Estimates, from a fitted model

# ML-estimated formation enthalpy [eV/atom]; ML-estimated volume per atom [Å³]; ML-estimated highest phonon frequency [cm-1]
MnBF6 = -2.9 12.5 1100
YNaRb2Cl6 = -2.5 30 290
TmMg3 = -0.09 24 250
IrAl3 = -0.70 15.2 430
Hf3ReSe8 = -1.1 23 240
Mg0.67Zn0.33O = -2.7 9.6 590
Mg2O7Sb2 = -2.2 11.0 850
Rb3Al0.34Ga0.66O3 (space group C2/m, monoclinic) = -2.0 19.9 700
Ga4C3 = 0.16 12.7 750
Al3Rh = -0.67 15.0 420
LaSrP2F11 = -3.5 15.0 770
HfAl2.55Zn0.45 = -0.43 16.9 340
Zr2O = -2.0 15.8 430
KBaO = -1.8 37 320
K3O15P3ScY3 = -3.2 13.6 1100
AlRu0.9Fe0.1 = -0.59 13.3 350